InSc3(BiO3)4 (Cm) was studied in ML-HSE, where its electronic contribution to the dielectric constant equals 5.01.

Li2ZnSnSe4 (I-42m) was studied in ML-r²SCAN, where its ion-clamped dielectric constant (r²SCAN) equals 5.73.

CaBi2O4 (Pna21) was studied in ML-r2SCANh, where its electronic contribution to the dielectric constant equals 4.50.

Within ML-HSE, KCoTeO5 (C2/c) is found to have an electronic contribution to the dielectric constant of 3.78.

Within ML-HSEsol, potassium hexachlorotellurate (K2TeCl6) (I4/m) is found to have an electronic contribution to the dielectric constant of 3.28.

Cd2Be3Sc2B2O11 (Cc) was studied in ML-r²SCAN, where its ion-clamped dielectric constant (r²SCAN) equals 3.76.

Within ML-HSE, Tl2Sn2O3 (Pnma) is found to have an electronic contribution to the dielectric constant of 7.21.

Within ML-r²SCAN, Cs3TlFe2O6 (Ama2) is found to have an ion-clamped dielectric constant (r²SCAN) of 4.06.

Within ML-HSE, Rb4CaSe2O7 (I-4) is found to have an electronic contribution to the dielectric constant of 2.55.

Ca2MoO4(TeO3) (P21) was studied in ML-r²SCAN, where its electronic contribution to the dielectric constant equals 3.39.

SnV2O6 (P-1) was studied in ML-HSE, where its electronic contribution to the dielectric constant equals 5.52.

Within ML-r2SCAN+U+rVV10 and HSE06, Cs3MnCl5 (I4/mcm) is found to have an electronic contribution to the dielectric constant of 2.59.

HgBe4Se5 (I-4) was studied in ML-r²SCAN, where its ion-clamped dielectric constant (r²SCAN) equals 6.43.

Within ML-r²SCAN, HgGeN2 (Pna21) is found to have an electronic contribution to the dielectric constant of 8.0.

Within ML-HSE06, on the structure from r2SCAN+U, Sr3Ta2MnP6O27 (P-1) is found to have an electronic contribution to the dielectric constant of 3.24.

Within ML-HSE, Ba6Mo2WO15 (Fddd) is found to have an electronic contribution to the dielectric constant of 4.04.

Within ML-r2SCAN+U and HSE06, FeInSO6 (Pc) is found to have an electronic contribution to the dielectric constant of 3.84.

Ca3Al2Ge3O12 (I41/acd) was studied in ML-r²SCAN, where its electronic contribution to the dielectric constant equals 3.32.

Ba3O2(AsO4) (Cmc21) was studied in ML-r²SCAN, where its electronic contribution to the dielectric constant equals 3.73.

Within ML-r²SCAN, In6Sb2TeS7 (Cmcm) is found to have an ion-clamped dielectric constant (r²SCAN) of 9.0.

Within ML-HSE, BaWO4 (Cmc21) is found to have an electronic contribution to the dielectric constant of 4.24.

Within ML-HSE, Be2Si5N8 (Pmn21) is found to have an electronic contribution to the dielectric constant of 4.02.

Within ML-r2SCANh, bismuth stannate (Bi2Sn2O7) (P32) is found to have an electronic contribution to the dielectric constant of 4.96.

NaZn3GaS5 (P1) was studied in ML-r²SCAN, where its ion-clamped dielectric constant (r²SCAN) equals 4.97.

Within ML-HSE, Sb2(S2O5)(SO3)2 (C2/c) is found to have an electronic contribution to the dielectric constant of 3.24.

AuCrS2 (R-3m) was studied in ML-r2SCAN and PBEsol+U, where its electronic contribution to the dielectric constant equals 10.8.

ZnMnSeS (R3m) was studied in ML-HSE, where its electronic contribution to the dielectric constant equals 5.48.

NaLaSiO4 (Pnma) was studied in ML-HSE06, on the structure from r2SCAN+U, where its electronic contribution to the dielectric constant equals 2.87.

Within ML-HSE, Ba7Ti2Nb4O21 (R-3m) is found to have an electronic contribution to the dielectric constant of 4.53.

Within ML-r²SCAN, cubic calcium metatantalate is found to have an ion-clamped dielectric constant (r²SCAN) of 5.06.

AgCa2BO4 (I-42m) was studied in ML-HSE, where its electronic contribution to the dielectric constant equals 3.51.

Ca3Mn3N5 (P-1) was studied in ML-r²SCAN, where its electronic contribution to the dielectric constant equals 10.8.